Task: estimate the ML-r2SCAN and r2SCAN+rVV10 result for BaIH in P4/nmm.
Answer: refractive index 2.05

Q: What does ML-r2SCANh, of the electrons alone, at long wavelengths give for SrTi2SnO6 in Amm2?
A: The refractive index is 2.21.

Q: What does ML-r2SCAN, of the electrons alone, at long wavelengths give for ZnZrO3 in I41/amd?
A: The refractive index is 2.03.

Q: What does ML-DFT (r2SCAN) give for H2Li14Ge3O14 in Immm?
A: The refractive index is 1.68.

Q: What does ML-DFT (r2SCAN) give for LaO(OH) in P21/m?
A: The refractive index is 1.90.

Q: What does ML-hybrid DFT (HSE06) give for LiIn2AsSe2 in I-4m2?
A: The refractive index is 2.61.

Q: What does ML-hybrid DFT (HSE06) give for Na7Sn4AuSeO11 in C2/c?
A: The refractive index is 1.88.

Q: What does ML-DFT (r2SCAN) give for Mn2GaTaO6 in R3?
A: The refractive index is 2.18.

Q: What does ML-hybrid DFT (HSE06) give for K2LaYTi3O10 in C2?
A: The refractive index is 2.04.

Q: What does ML-hybrid DFT (HSE06) give for ZnFe2CuSi4O12 in P-1?
A: The refractive index is 1.75.

Task: estimate the ML-r2SCAN and r2SCAN+rVV10 result for Lu2TeS2 in I41md.
Answer: refractive index 2.54

Q: What does ML-HSE06, on the structure from r2SCAN+U, of the electrons alone, at long wavelengths give for Ga7O13 in P-1?
A: The refractive index is 1.83.

Task: estimate the ML-hybrid DFT (HSE06) result for ordered SrSe0.8S0.2 in I4/mmm.
Answer: refractive index 2.13

Q: What does ML-hybrid DFT (HSE06) give for Li5CaCuSe3S3 in P21?
A: The refractive index is 2.28.

Q: What does ML-hybrid DFT (HSE06) give for SrNi(SO4)2 in R-3?
A: The refractive index is 1.68.

Q: What does ML-DFT (r2SCAN) give for Sb2Al2TeSe3 in C2?
A: The refractive index is 2.97.

Q: What does ML-r2SCANh, of the electrons alone, at long wavelengths give for RaGe2O5 in Pnna?
A: The refractive index is 1.82.

Task: estimate the ML-r2SCAN and r2SCAN+rVV10 result for Sc2Si2S7 in P21/c.
Answer: refractive index 2.39

Q: What does ML-hybrid DFT (HSE06) give for Ca9Cu2Zn4O14 in C2/m?
A: The refractive index is 1.92.

Q: What does ML-r2SCAN and r2SCAN+rVV10 give for CdSbBiTe in R3m?
A: The refractive index is 3.97.

Q: What does ML-hybrid DFT (HSE06) give for MoTa2F12 in P-1?
A: The refractive index is 1.532.

Q: What does ML-hybrid DFT (HSE06) give for Cr(CO3)2 in Pa-3?
A: The refractive index is 1.76.

Task: estimate the ML-r2SCAN+U and HSE06 result for ReO2Cl3 in Pnnm.
Answer: refractive index 1.83

Q: What does ML-r2SCAN and HSE06 give for BaGeRhO6 in P-31c?
A: The refractive index is 2.38.

Task: estimate the ML-hybrid DFT (HSE06) result for Rb7SiI9Cl in Ibam.
Answer: refractive index 1.73

Q: What does ML-hybrid DFT (HSE06) give for K2P2TeO8 in P4bm?
A: The refractive index is 1.645.

Q: What does ML-r2SCAN+U and PBEsol+U give for Ni3CoMoO7 in I4mm?
A: The refractive index is 2.54.

Task: estimate the ML-hybrid DFT (HSE06) result for Ba3Na6Sn3Te9SO2 in P1.
Answer: refractive index 2.30

Task: estimate the ML-r2SCAN+U and HSE06 result for MnCoNiWO6 in P-1.
Answer: refractive index 2.24

Q: What does ML-hybrid DFT (HSE06) give for Li3AlZnTeS2 in F-43m?
A: The refractive index is 2.35.

Task: estimate the ML-r2SCANh, of the electrons alone, at long wavelengths result for Ca2Mg3Be2Se3O4 in Pn-3m.
Answer: refractive index 2.07

Q: What does ML-DFT (r2SCAN) give for Ra5B4SeO14 in P4/mnc?
A: The refractive index is 1.82.